About these data: all values are estimated by a machine-learned model of the named method and are neither calculated nor measured. Some random noise has been added.

Using ML-r2SCAN, we find that the interface segregation energy for a single Cu interstitial at the interface of SiGe(110) with an overlayer of NiSi (MnP type) (remark: an idealized interface) is -1.5 eV.
Modelling In on the Ga sublattice and interstitial Na on neighbouring sites in GaSb (F-43m) with ML-HSE06, one finds that the complex binding energy (sum of the two neutral formation energies minus that of the neutral pair) is about 0.4 eV.
Question: For the Ir(111)/In2O3(0001) (corundum structure) boundary decorated with 3/4 ML of O (remark: not checked against measurements), what is the work of separation after relaxation in ML-r2SCAN? Answer: about 0.37 J/m2.
According to ML-r2SCAN, the interfacial segregation energy for an interstitial Pt atom in the interfacial region of BaGe/Si(001) (remark: an idealized interface) equals about -2.0 eV.
For a system consisting of TaN-ended ε-TaN-type TaN(0001) covered first with B at a coverage of 1.25 ML and then with Na(110) (remark: not checked against measurements), the ML-r2SCAN work of adhesion (energy per area to part the interface into relaxed surfaces, leaving the impurity where the energy is lower) is 1.6 J/m2.
We consider a complex of one vacancy and three Mg on adjoining lattice sites in Si after capturing the S_i defect (remark: all defects neutral), for which the ML-HSE06 binding energy of the added interstitial is about 4.91 eV.
Our ML-HSE06 estimate of the binding energy (energy released when two neutral defects form a neutral pair) for F substituting for Ge adjacent to a single Cd atom replacing Si in SiGe (F-43m) is 2.5 eV.
With the ML-HSE06 functional, the neutral binding energy (referenced to the two isolated neutral defects, positive if pairing is favoured) for F at an interstitial site and one H atom in an interstitial position on neighbouring sites in WS2 (P63/mmc) works out to 2.19 eV.
